Surrogate-model predictions

ML-estimated r2SCAN+rVV10 gives Ta₂AlC(0001) [P6₃/mmc] with a silver(111) [Fm3̄m] overlayer a work of separation of 3.37 J/m². ML-estimated r2SCAN+rVV10 predicts that TiGa₃(101) [I4/mmm] with a platinum manganese (101) [P4/mmm] overlayer has a work of separation of 3.32 J/m². ML-estimated r2SCAN+rVV10 predicts that triiron aluminide (100) [Fm3̄m] with a vanadium nitride (100) [Fm3̄m] overlayer has a work of separation of 4.88 J/m². ML-estimated r2SCAN+rVV10 predicts that the magnesium(0001)–potassium chloride (001) (rock salt type) interface (remark: this method failed a lab check: a work of adhesion's change between two substrates) has a work of separation of 0.2 J/m².